Q: What does ML-r2SCAN meta-GGA give for Y2TiO5 [C2/c] (remark: without LO-TO splitting)?
A: The highest Γ-point phonon frequency is 778 1/cm.

Task: estimate the ML-r2SCAN+rVV10 result for Ba2Cu2ThSe5 [C2/m] (remark: without LO-TO splitting).
Answer: highest Γ-point phonon frequency 209 1/cm